ML estimates for possibly hypothetical materials (not simulated directly):

orthorhombic PbSi3O8 (010) surface (space group Cmmm) / ML-r2SCAN meta-GGA / specific surface energy 0.79 J m⁻²
calcium (111)/zinc oxide (10−10) stack / ML-r²SCAN+rVV10 with HSE06 band edges / electron injection barrier -0.41 eV